Estimates, from a fitted model

# ML-estimated energy gap [eV]; ML-estimated Young's modulus [GPa]; ML-estimated average atomic volume [Å³/atom]; ML-estimated bulk modulus K [gigapascals]; ML-estimated formation energy [eV atom⁻¹]
KInSe₀.₁S₁.₉: 2.99, 35.8, 27, 27.3, -1.15
Zn₅Te₄Br₂O₁₂: 3.93, 51, 16.5, 38.0, -1.40
Cr₀.₉₂Fe₀.₀₈Br₃: 1.48, 28.6, 27, 16.8, -0.99
Cd3(PO4)2·4H2O: 5.14, 60, 10.1, 52, -1.59
PdGe₀.₀₂Se₀.₉₈S: 0.73, 52, 20, 40.3, -0.27
Gd2MgMnO6 (P21/c): 2.62, 218, 11.2, 166, -3.18
LaRh₀.₂Lu₀.₈O₃: 2.63, 186, 14.1, 150, -3.55
BiHOS: 1.76, 53, 16.1, 45.9, -0.75
Ca₄Mn₂TeBr₄O₆: 3.18, 49.7, 20, 43.4, -2.34
Lu0.32Tm0.68VO4: 3.64, 145, 12.9, 141, -3.16
double perovskite Cs₂NaTbCl₆: 6.85, 28.1, 31, 21.0, -2.50
SrMn₂Se₀.₁As₁.₉: 0.97, 76, 23, 47.9, -0.81
magnesium nitrate: 4.66, 36.8, 12.0, 28.0, -0.97
Lu₀.₈₁Ho₀.₁₉VO₄: 3.70, 145, 13.0, 142, -3.14
Be2SnO4: 4.87, 264, 9.4, 194, -2.58
Bi₂SbS₉: 1.39, 36.2, 25, 23.9, -0.23
Ga₁.₇Cu₀.₄S₂.₆: 2.56, 76, 20, 61, -0.87
GaAs0.86Bi0.14: 0.63, 99, 24, 72, -0.35
Sm0.96Eu0.04H3O3: 5.43, 75, 9.2, 69, -2.10
Y₀.₄HgBi₁.₆Se₄: 0.72, 48.7, 27, 44.9, -0.52
YSeBS₂: 2.59, 46.8, 23, 39.3, -1.33
CsTa₀.₁Nb₀.₉TeO₆: 3.29, 122, 16.0, 83, -2.10
MgO₀.₇₉S₀.₂₁: 6.06, 230, 11.1, 126, -2.80
Sc0.9985Ce0.0015AlO3: 6.53, 324, 9.3, 220, -3.69
K3ErSCl4O16: 7.09, 27.5, 15.8, 23.2, -0.97
RbPbBr₂.₆₈Cl₀.₃₂: 2.60, 19.2, 36, 16.1, -1.41
Na₁.₅Rb₀.₅ZnSe₂: 2.89, 36.4, 26, 27.6, -1.15
MnTe₀.₉₈S₀.₀₂: 1.62, 48.7, 26, 38.2, -0.56
SiNF (R-3m): 6.53, 149, 11.6, 63, -2.20
K₀.₉Li₀.₁TaIn₀.₀₁O₃: 3.66, 282, 12.8, 180, -2.93
Cs2ZnTe2: 3.12, 19.4, 42, 15.6, -1.06
Ca3Sn(SbSe4)2: 1.03, 47.5, 27, 39.5, -1.09